These calculated values have been blurred a little, so none is exact.

Using approximate HSE, we find that the binding energy E_b (Fermi level at the host's own trapped hole's level, positive if bound) for a substitutional carbon impurity at the oxygen site next to a substitutional molybdenum impurity at the indium site in bixbyite indium oxide (remark: the host may rearrange around C_O–Mo_In(+8); C_O–Mo_In(+8) may not be converged; C_O(+6) may not be converged; a level of C_O–Mo_In may be missing) is -6.3 eV.
The approximate r²SCAN binding energy E_b (v_O[0] + H_i[+] ⇌ (v_O-H_i)[+], positive if bound) for an oxygen vacancy defect next to a hydrogen interstitial in rhombohedral lanthanum aluminate (R-3c, #167) (remark: the atom fills the vacancy) is about 4.38 eV.
This section concerns a substitutional carbon impurity at the oxygen site next to a substitutional zirconium impurity at the silicon site in α-quartz silica (P3221, #154) (remark: C_O–Zr_Si(-2) has rearranged away from the named sites), whose binding energy E_b (C_O[2−] + Zr_Si[0] ⇌ (C_O-Zr_Si)[2−], positive if bound) in approximate r²SCAN is 1.08 eV.
Next is a substitutional magnesium impurity at the silicon site next to a substitutional oxygen impurity at the carbon site in 4H-silicon carbide (P63mc, #186), where approximate HSE puts the binding energy E_b (n-type limit, E_F = E_c, positive if bound) at 1.9 eV.
Turning to a selenium substitutional next to the vacancy in c-silicon, the approximate HSE binding energy E_b (E_F = E_v + E_g/2, positive if bound) amounts to about 2.53 eV.
For a substitutional boron impurity at the aluminum site next to a substitutional boron impurity at the aluminum site in 2H-aluminum nitride, the binding energy E_b (B_Al[0] + B_Al[+] ⇌ (B_Al-B_Al)[+], positive if bound) expected from approximate HSE is 0.59 eV.
The table lists the approximate PBE0 binding energy E_b (F_O[+] + Y_Hf[−] ⇌ (F_O-Y_Hf)[0], positive if bound) for a substitutional fluorine impurity at the oxygen site next to a substitutional yttrium impurity at the hafnium site in baddeleyite-type hafnium oxide as 0.57 eV.
Within the approximate r²SCAN approximation, the binding energy E_b (Be_B[−] + C_N[−] ⇌ (Be_B-C_N)[2−], positive if bound) for a substitutional beryllium impurity at the boron site next to a substitutional carbon impurity at the nitrogen site in cubic boron nitride takes the value -1.73 eV.
Method: approximate HSE; property: binding energy E_b (p-type limit, E_F = E_v, positive if bound); structure: a substitutional sulfur impurity at the oxygen site next to a zinc interstitial in B4 zinc oxide (remark: the host may rearrange around S_O(+2)); value: -0.1 eV.
With exchange and correlation described by approximate PBE0, the binding energy E_b (Al_Ga[0] + Hf_Ga[+] ⇌ (Al_Ga-Hf_Ga)[+], positive if bound) for a substitutional aluminum impurity at the gallium site next to a substitutional hafnium impurity at the gallium site in β-gallium oxide (C2/m, #12) is -0.20 eV.
